Q: What does ML-r2SCAN with HSE06 band edges give for Zn_{Li} in Li2O (lithium oxide) (space group Fm-3m, #225) (at the allowed chemical potentials that minimize its formation energy) (remark: further charges may be stable)?
A: The formation energy with Fermi level at valence band top (charge +1) is -2.19 eV.

Q: What does ML-r2SCAN+rVV10 with HSE06 band edges give for Ca_{Al} in AgCdAlTe3 (silver cadmium aluminum telluride) (space group Cm, #8) (at the allowed chemical potentials that minimize its formation energy) (remark: further charges may be stable)?
A: The formation energy with Fermi level at valence band top (charge +1) is 2.03 eV.

Task: estimate the ML-r2SCAN with HSE06 band edges result for Va_{I} in RhI3 (rhodium iodide) (space group R-3c, #167) (at the allowed chemical potentials that minimize its formation energy) (remark: further charges may be stable).
Answer: formation energy with Fermi level at valence band top (charge +1) 1.12 eV

Task: estimate the ML-r2SCAN+rVV10 with HSE06 band edges result for F_{O} in HfO3 (hafnium oxide) (space group P21/m, #11) (at the allowed chemical potentials that minimize its formation energy) (remark: further charges may be stable).
Answer: formation energy with Fermi level at valence band top (charge +1) -0.47 eV

Task: estimate the ML-r2SCAN with HSE06 band edges result for Ni_{Ga} in GaN (gallium nitride) (space group P63mc, #186) (at the allowed chemical potentials that minimize its formation energy) (remark: further charges may be stable).
Answer: formation energy with Fermi level at valence band top (charge +1) 2.77 eV

Q: What does ML-r2SCAN+rVV10 with HSE06 band edges give for H_{i} in In2(TeO3)3 (space group Pnma, #62) (at the allowed chemical potentials that minimize its formation energy) (remark: further charges may be stable)?
A: The formation energy with Fermi level at valence band top (charge +1) is -1.69 eV.

Q: What does ML-r2SCAN with HSE06 band edges give for H_{i} in LiScW2O8 (lithium scandium tungsten oxide) (space group C2/c, #15) (at the allowed chemical potentials that minimize its formation energy) (remark: further charges may be stable)?
A: The formation energy with Fermi level at valence band top (charge +1) is -2.50 eV.

Task: estimate the ML-r2SCAN+rVV10 with HSE06 band edges result for interstitial Al in NaAlTe2 (space group I-42d) (in the growth that favours it most) (remark: further charges may be stable).
Answer: formation energy with Fermi level at valence band top (charge +1) 0.56 eV

Q: What does ML-r2SCAN with HSE06 band edges give for B on P's site in AlGeP (space group P3m1) (in the growth that favours it most) (remark: further charges may be stable)?
A: The formation energy with Fermi level at valence band top (charge +1) is 2.62 eV.

Task: estimate the ML-r2SCAN with HSE06 band edges result for thulium replacing nickel in NiTi(BO3)2 (space group R-3, No. 148) (in the growth that favours it most) (remark: further charges may be stable).
Answer: formation energy with Fermi level at valence band top (charge +1) -1.79 eV

Q: What does ML-r2SCAN with HSE06 band edges give for Si_{Al} in CaAl4S7 (calcium aluminum sulfide) (space group Pmn21, #31) (at the allowed chemical potentials that minimize its formation energy) (remark: further charges may be stable)?
A: The formation energy with Fermi level at valence band top (charge +1) is -1.87 eV.

Task: estimate the ML-r2SCAN+rVV10 with HSE06 band edges result for Cl_{S} in InPS3 (space group C2/m, #12) (at the allowed chemical potentials that minimize its formation energy) (remark: further charges may be stable).
Answer: formation energy with Fermi level at valence band top (charge +1) -0.18 eV

Q: What does ML-r2SCAN+rVV10 with HSE06 band edges give for F_{Se} in HfSe3 (hafnium selenide) (space group P21/m, #11) (at the allowed chemical potentials that minimize its formation energy) (remark: further charges may be stable)?
A: The formation energy with Fermi level at valence band top (charge +1) is 0.87 eV.

Task: estimate the ML-r2SCAN+rVV10 with HSE06 band edges result for Au_{Se} in InSe (indium selenide) (space group C2/m, #12) (at the allowed chemical potentials that minimize its formation energy) (remark: further charges may be stable).
Answer: formation energy with Fermi level at valence band top (charge +1) 0.69 eV

Q: What does ML-r2SCAN with HSE06 band edges give for Br_{S} in SeS (space group Fddd, #70) (at the allowed chemical potentials that minimize its formation energy) (remark: further charges may be stable)?
A: The formation energy with Fermi level at valence band top (charge +1) is 0.98 eV.

Q: What does ML-r2SCAN+rVV10 with HSE06 band edges give for Va_{Mo} in MoO2 (molybdenum oxide) (space group R3m, #160) (at the allowed chemical potentials that minimize its formation energy) (remark: further charges may be stable)?
A: The formation energy with Fermi level at valence band top (charge +1) is 5.56 eV.

Task: estimate the ML-r2SCAN with HSE06 band edges result for H_{i} in ordered Mg0.25Zn0.75S (space group P-43m, #215) (at the allowed chemical potentials that minimize its formation energy) (remark: further charges may be stable).
Answer: formation energy with Fermi level at valence band top (charge +1) 0.16 eV

Q: What does ML-r2SCAN with HSE06 band edges give for Mg_{Rb} in RbMgF3 (rubidium magnesium fluoride) (space group Pm-3m, #221) (at the allowed chemical potentials that minimize its formation energy) (remark: further charges may be stable)?
A: The formation energy with Fermi level at valence band top (charge +1) is -4.52 eV.

Task: estimate the ML-r2SCAN with HSE06 band edges result for P_{S} in RaAuSF (space group Cmme, #67) (at the allowed chemical potentials that minimize its formation energy) (remark: further charges may be stable).
Answer: formation energy with Fermi level at valence band top (charge +1) 2.52 eV

Task: estimate the ML-r2SCAN with HSE06 band edges result for C_{Bi} in Bi2O3 (bismuth oxide) (space group Pccn, #56) (at the allowed chemical potentials that minimize its formation energy) (remark: further charges may be stable).
Answer: formation energy with Fermi level at valence band top (charge +1) 0.99 eV

Task: estimate the ML-r2SCAN+rVV10 with HSE06 band edges result for Ga_{Cd} in LiCd2GaTe4 (lithium cadmium gallium telluride) (space group Fmmm, #69) (at the allowed chemical potentials that minimize its formation energy) (remark: further charges may be stable).
Answer: formation energy with Fermi level at valence band top (charge +1) -0.64 eV

Task: estimate the ML-r2SCAN+rVV10 with HSE06 band edges result for Mg on Sb's site in SbPO4 (space group P21/m) (in the growth that favours it most) (remark: further charges may be stable).
Answer: formation energy with Fermi level at valence band top (charge +1) 1.56 eV

Q: What does ML-r2SCAN with HSE06 band edges give for Mg_{Hg} in ordered Mg0.8Hg0.2Te (space group I-4m2, #119) (at the allowed chemical potentials that minimize its formation energy) (remark: further charges may be stable)?
A: The formation energy with Fermi level at valence band top (charge +1) is 0.17 eV.

Q: What does ML-r2SCAN with HSE06 band edges give for H_{i} in AlO(NO3) (space group Pnma, #62) (at the allowed chemical potentials that minimize its formation energy) (remark: further charges may be stable)?
A: The formation energy with Fermi level at valence band top (charge +1) is -1.18 eV.